Machine-learning estimates, not calculations

Fm-3m YH2(111)/P63mc AlN(0001)B stack by estimated r2SCAN+rVV10 (remark: this method failed a lab check: work of separation) => separation work 2.2 J/m²
Pnma MgB4(100)/R-3m RbNdSe2(0001) stack by estimated r2SCAN+rVV10 => separation work 0.6 J/m²
P4/mmm PdHg(110)/Fm-3m Cu(110) stack by estimated r2SCAN+rVV10 => separation work 2.5 J/m²
I4/mcm Nb5Si3(100)/Cmcm BaPd(010) stack by estimated r2SCAN+rVV10 => separation work 1.7 J/m²
Fm-3m K2Te(111) on Fm-3m K2S(111) by estimated r2SCAN+rVV10 => separation work 0.3 J/m²
P4/mmm MnIr(101)/Pm-3m LiTl(110) stack by estimated r2SCAN+rVV10 => separation work 2.4 J/m²
Ce(001) bonded to B-terminated aluminium diboride-structured TiB2(0001) by estimated r2SCAN+rVV10 (remark: this method has passed no lab check, and failed one on pairs that react) => ideal work of separation (W_sep) 5.1 J/m²
P63/mmc Ru(10-10)/I4/mmm In(101) stack by estimated r2SCAN+rVV10 => separation work 3.1 J/m²